Hint: Cs2Sn3(BiS5)2 has an ML-estimated fundamental band gap of 1.90 eV.
Hint: Ti0.95Zr0.05S2 has an ML-estimated fundamental band gap of 1.11 eV.
Hint: Mn4P2Br3 has an ML-estimated fundamental band gap of 3.06 eV.
Hint: Ag6AsS5Br has an ML-estimated fundamental band gap of 0.87 eV.
Hint: Sr3Si(SbSe4)2 has an ML-estimated fundamental band gap of 0.85 eV.
Hint: AgAl0.71Ga0.29O2 has an ML-estimated fundamental band gap of 2.99 eV.
Hint: Sr3La2S16P4 has an ML-estimated fundamental band gap of 2.73 eV.
Hint: C0.95Si0.05 has an ML-estimated fundamental band gap of 3.57 eV.